Estimated by a model fitted to DFT

At the ML-estimated HSE06 level, Ge at a Si site paired with a Ti_C substitution in 3C-SiC (remark: shallow levels aren't counted) shows a transition level for +1/0 relative to the VBM of 0.91 eV.

According to ML-predicted HSE06, Sr occupying one Hf site next to a single Al atom replacing Hf in monoclinic HfO2 [P21/c] (remark: shallow levels aren't counted) has a location of ε(0/-1) above the valence band edge of 0.8 eV.

At the estimated HSE06 level, the 1NN complex of one P atom in place of a host Ga atom with a single Cd atom replacing Ga in wurtzite GaN shows a binding energy (positive if they attract) (Fermi level at the valence band's top) of 0.7 eV.

At the ML-HSE06 level, the nearest-neighbour configuration of a single N interstitial and an interstitial Na atom in silicon (remark: shallow levels aren't counted) shows a +2/+1 thermodynamic level (from VBM) of 0.06 eV.

According to ML-predicted HSE06, the first-neighbour pair formed by the C-on-Al substitution and a single Al vacancy in θ-Al2O3 has a complex binding energy, C_Al(+1) + v_Al(0) → C_Al–v_Al(+1) of 1.01 eV.